Estimates, from a fitted model

For each compound: ML-estimated refraction index; ML-estimated thermal conductivity κ [W/(m K)]; ML-estimated bulk modulus [GPa]; ML-estimated band-gap energy [electron volts]; ML-estimated linear expansion coefficient [10⁻⁶/K]
CuPbO3 2.68 3.78 54 1.58 9.4
Pt0.39Cu0.61O 2.95 7.9 141 1.22 6.7
(OH₄)₂PtCl₆ 1.72 1.23 12.5 2.85 31.6
Ga₀.₂Au₀.₈Cl₃ (gallium gold chloride) 2.02 1.18 12.1 2.01 28.5
P1̄ YWCl₃O₂ 1.96 3.24 35.6 1.99 12.2
Lu2Pb2O7 2.30 1.47 168 2.71 10.0
LiCuF₃(H₂O)₂ 1.48 2.11 37.1 3.92 18.9
Zr₀.₁₅Y₀.₈₅O₁.₈₉₃ (zirconium yttrium oxide) 2.20 2.99 157 3.22 9.8
cesium hexabromoselenate 2.26 0.498 14.1 2.19 42.6
KLaSi2O6 1.66 1.93 66 6.75 12.0
Zn0.01Cd0.99GeAs2 3.84 4.62 69 0.60 6.5
Fe3Al5O12 2.01 9.1 202 2.55 7.6
CsCOF 1.46 0.94 15.6 4.55 32.3
Cs₂Mn₂S₃O₁₂ 1.58 1.47 34.6 5.57 19.6
CsLu0.05Sc0.95W2O8 1.79 2.07 38.1 4.29 8.7
MgSiF6 1.35 6.6 26.4 11.45 25.5
NaAlGe₃O₈ 1.67 2.73 78 5.37 8.2
Nb₀.₄Bi₀.₆PbO₃ (niobium bismuth lead oxide) 2.61 0.89 65 2.80 11.8
Fe2H8S3N2O12 1.64 1.82 38.7 3.11 18.0
K₆HgO₄ (potassium mercury oxide) 1.76 1.58 35.2 2.49 25.4
Zn₂Cu(SbO₄)₂ 2.01 4.25 134 2.78 8.2
FeHLiO₅V 2.06 3.20 72 1.96 11.8
Li₂NbCrI₂O₁₂ 2.07 1.26 41.6 2.61 22.3
KGe₂Fe₀.₇₉Bi₀.₂₁Te₆ 3.24 0.59 21.2 0.65 17.7
aluminum oxyfluoride 1.56 25.0 156 9.91 7.5
Mo0.93Nb0.07S2 3.87 46.8 55 1.79 8.3
GaAu₃O₆ (gallium gold oxide) 2.66 8.4 123 1.95 7.3
P₅Bi₃ 4.82 3.11 44.9 0.35 11.7
K6Se2IO8F 1.58 0.75 26.3 4.45 37.6
Li2C4SeBrNO2 1.82 1.75 15.1 3.38 22.4
Zr₂CuSe₂O₁₁ 1.83 2.96 68 3.16 7.0
Na6Li4O5 1.63 7.6 62 4.60 25.9